{"compound": "Y₄AlSi₃", "space_group": "Pmm2, #25", "method": "ML-r2SCAN", "plasma frequency [eV]": 3.25}
{"compound": "Mg₃Zn₃In₄Se₁₂", "space_group": "Pm, #6", "method": "ML-r2SCAN+rVV10", "formation energy [eV per atom]": -0.92}